ML-r2SCAN gives the ScPt–InAlP2(001) interface an interface energy of 0.15 J/m².

ML-r2SCAN gives the Y5Sn3–AlGaSb2(110) interface an interface energy of -0.39 J/m².

ML-r2SCAN gives the HfIr3–GaP(100) interface an interface energy of 0.51 J/m².

ML-r2SCAN predicts that Er5Si3 on ZnTe(001) has an interface energy of -0.44 J/m².